Estimated by a model fitted to DFT

ML-r2SCAN+rVV10 gives Ba4Sb2O(001) grown on Si3Ge(112) [diamond structure (110)] an ideal work of separation (W_sep) of 1.01 J/m².
ML-r2SCAN+rVV10 gives Pm-3n Nb3Ge(100) on Pm-3m FeNi3(110) an ideal work of separation (W_sep) of 4.18 J/m².
ML-r2SCAN+rVV10 predicts that BaMoO3(111) grown on LiCoO2(0001) (remark: this method failed a lab check: work of separation) has an ideal work of separation (W_sep) of 2.5 J/m².
ML-r2SCAN+rVV10 gives P63/mmc Os(10-10) on Cmcm Pd3Te2(110) an ideal work of separation (W_sep) of 3.25 J/m².
ML-r2SCAN+rVV10 predicts that a Re(0001)/B-ended aluminium diboride-structured MgB2(10−14) stack (remark: this method has passed no lab check, and failed one on pairs that react) has a separation work of 3.36 J/m².
ML-r2SCAN+rVV10 gives ScPt3(110) grown on Ba2Nb5O9(001) an ideal work of separation (W_sep) of 1.94 J/m².
ML-r2SCAN+rVV10 gives MoB2(01-12) grown on WC(10-10) an ideal work of separation (W_sep) of 3.97 J/m².
ML-r2SCAN+rVV10 gives TiAlN2(001) [rock salt (100)] grown on NiB(010) an ideal work of separation (W_sep) of 3.62 J/m².
ML-r2SCAN+rVV10 gives Zr3Te(100) grown on SrNbO3(010) an ideal work of separation (W_sep) of 2.66 J/m².
ML-r2SCAN+rVV10 predicts that Pm-3m CoGa(111) on P63/mmc Ti2InN(0001) has an ideal work of separation (W_sep) of 4.97 J/m².
ML-r2SCAN+rVV10 gives ScAl3(111) grown on SrSn(001) an ideal work of separation (W_sep) of 1.3 J/m².
ML-r2SCAN+rVV10 gives TiGa3(001) grown on GdScO3(100) (remark: this method failed a lab check: work of separation) an ideal work of separation (W_sep) of 1.58 J/m².
ML-r2SCAN+rVV10 predicts that SiC2N4(100) grown on ZnSb2O6(100) has an ideal work of separation (W_sep) of 1.98 J/m².
ML-r2SCAN+rVV10 gives CaAg(001) grown on Si(110) (remark: this method failed a lab check: work of separation) an ideal work of separation (W_sep) of 2.31 J/m².
ML-r2SCAN+rVV10 predicts that ScTe(10-13) grown on CaZn2P2(0001) (remark: this method failed a lab check: work of separation) has an ideal work of separation (W_sep) of 1.3 J/m².
ML-r2SCAN+rVV10 predicts that a Ce(111)/Y-ended aluminium diboride-structured YB2(0001) stack (remark: this method has passed no lab check, and failed one on pairs that react) has a separation work of 1.79 J/m².
ML-r2SCAN+rVV10 predicts that a Tl(0001)/GeO2(0001) (quartz type) stack (remark: this method failed a lab check: a work of adhesion's change between two substrates) has a separation work of 0.47 J/m².
ML-r2SCAN+rVV10 predicts that Im-3m Mo(111) on Pm-3m HoTl(111) has an ideal work of separation (W_sep) of 3.22 J/m².
ML-r2SCAN+rVV10 predicts that Cmcm NbB(010) on R-3 Y6WO12(01-12) (remark: this method failed a lab check: work of separation) has an ideal work of separation (W_sep) of 2.04 J/m².
ML-r2SCAN+rVV10 gives Au(110) grown on YSi(010) an ideal work of separation (W_sep) of 3.14 J/m².
ML-r2SCAN+rVV10 predicts that FeAl3Si2(001) grown on cubic TaN(100) has an ideal work of separation (W_sep) of 2.68 J/m².
ML-r2SCAN+rVV10 gives a W(110)/Pb-ended tetragonal perovskite-structured PbTiO3(100) stack (remark: this method failed a lab check: a work of adhesion's change between two substrates) a separation work of 1.29 J/m².
ML-r2SCAN+rVV10 predicts that Fm-3m PaN(100) on Fd-3m YNi2(100) has an ideal work of separation (W_sep) of 3.05 J/m².
ML-r2SCAN+rVV10 predicts that CoSi2(111) grown on Pt(110) has an ideal work of separation (W_sep) of 4.26 J/m².
ML-r2SCAN+rVV10 predicts that TmTl(111) grown on TiAl3(101) has an ideal work of separation (W_sep) of 2.47 J/m².
ML-r2SCAN+rVV10 gives YGe(001) grown on hexagonal YSi2(11-20) an ideal work of separation (W_sep) of 1.45 J/m².
ML-r2SCAN+rVV10 predicts that Pbcn W2C(101) on P63/mmc Pm(0001) has an ideal work of separation (W_sep) of 3.69 J/m².
ML-r2SCAN+rVV10 predicts that Pnma PtSi(011) on P-3m1 SnSe2(0001) (remark: this method failed a lab check: work of separation) has an ideal work of separation (W_sep) of 0.91 J/m².
ML-r2SCAN+rVV10 gives Fm-3m HfB12(110) on P6/mmm FeSn(10-10) an ideal work of separation (W_sep) of 2.62 J/m².
ML-r2SCAN+rVV10 predicts that YbSi2(11-20) grown on Hf2S(0001) has an ideal work of separation (W_sep) of 2.85 J/m².
ML-r2SCAN+rVV10 predicts that TiAl(110) grown on Mg(10-10) has an ideal work of separation (W_sep) of 1.88 J/m².
ML-r2SCAN+rVV10 gives P-6m2 LiPd(10-10) on I-4 Zr3Te(101) an ideal work of separation (W_sep) of 3.07 J/m².